None of the values below was calculated or measured; each is a machine-learned estimate of what the named method would yield. Some random noise has been added.

Next is the Sn(100)/TaSi2(10-11) junction incorporating chlorine at a coverage of 1/3 ML (remark: not checked against measurements), where ML-r²SCAN puts the work of separation (relaxed, with the impurity staying on whichever surface gives the lower energy) at about 0.5 J/m^2.
Within ML-r²SCAN, the relaxed separation energy per unit area for the Ni(001)/PdCoO2(01-12) boundary decorated with carbon at a dose of 7.3e14 cm^-2 (remark: not checked against measurements) comes to 1.30 J/m^2.
In this work, the interfacial work of separation for Cu(001) in contact with N-ended tungsten carbide-structured TaN(0001) across an interface containing 0.44 ML of boron (remark: this method has passed no lab check, and failed one on pairs that react) at the ML-r2SCAN+rVV10 level is about 2.29 J/m^2.
With exchange and correlation described by ML-r²SCAN, the relaxed work of separation for the Pt(111)/corundum-structured Al2O3(0001) junction incorporating fluorine at a dose of 8.9e14 cm^-2 (remark: not checked against measurements) is 1.58 J/m^2.
The ML-r²SCAN prediction for the relaxed adhesion energy (work per area to split the interface, minimized over which surface keeps the impurity) of the interface between Ag(111) and TaN-ended Ta2N(11-21) containing 9.8 atoms/nm² of hydrogen (remark: not checked against measurements) is about 1.1 J/m^2.
For an interface holding chlorine at a coverage of 0.43 ML between W(110) and ZnO(10-10) (remark: this method failed a lab check: a work of adhesion's change between two substrates), the work of separation (relaxed separated slabs minus the joined interface, per unit area, with the impurity on its preferred side) at the ML-r2SCAN+rVV10 level of theory is about 0.5 J/m^2.
In the ML-r2SCAN+rVV10 description of V(110) in contact with LiTaO3(10-10) across an interface containing nitrogen at 0.41 monolayer coverage (remark: this method failed a lab check: a work of adhesion's change between two substrates), the separation energy per unit area (after relaxation, impurity kept on the side that minimizes the energy) is 1.7 J/m^2.
Within the ML-r2SCAN+rVV10 approximation, the work of separation (relaxed, with the impurity staying on whichever surface gives the lower energy) for K(110) on Ti-ended Ti2AlN(0001) with 9.6e14 fluorine atoms per square centimetre where the two meet (remark: this method has passed no lab check, and failed one on pairs that react) takes the value 0.8 J/m^2.
